Learned estimates of DFT results for known or invented materials.

With ML-r2SCAN, we obtain for Sc2HfPdAu2Zn3 in Amm2 a max. plasma freq. of 5.03 eV. With ML-r2SCAN, we obtain for HfGa6Au5 in Cmmm a predicted Eg^SOC of 0.00 eV. With ML-r²SCAN+rVV10, we obtain for BiOBr(001) on a CsICl2(12-32) substrate a minimum distance across the interface d_min of 3.43 Å. Calculations on MgAg(110) on a CdP2(100) substrate with ML-r²SCAN+rVV10 yield an interfacial dipole energy of 0.27 eV.